Machine-learning estimates for known or invented materials (not calculations).

compound, symmetry, theory, remark, result
NiSi2/ZnO(000-1), -, ML-r2SCAN with HSE06 band edges, this method failed a lab check, Ec − EF at the interface -0.07 eV
ZrGa2/diamond(110), -, ML-DFT (r2SCAN), -, energy per unit interface area 3.75 J/m²
lanthanum aluminum nitride (LaAl3N4), Amm2, ML-DFT (r2SCAN), -, high-frequency dielectric constant ε∞ 5.52
bilayer Bi2TeS2, -, ML-r2SCAN+rVV10, this method failed a lab check, ideal work of separation 0.278 J/m²
single-layer Sb2Te3 supported on Ag(100), -, ML-r2SCAN+rVV10 with HSE06 band edges, this method failed a lab check, Ec − EF at the interface -0.30 eV
HfC/6H-SiC(0001), -, ML-DFT (r2SCAN), -, energy per unit interface area 1.77 J/m²
La-Ni-Pt compound La3NiPt, P21/m, ML-DFT (r2SCAN), -, modulus of elasticity in shear 12.2 GPa
non-crystalline S0.45Se0.36Ge0.19, -, ML-r2SCAN+rVV10, a learned potential made the glass, mass per unit volume 3.21 g/cm^3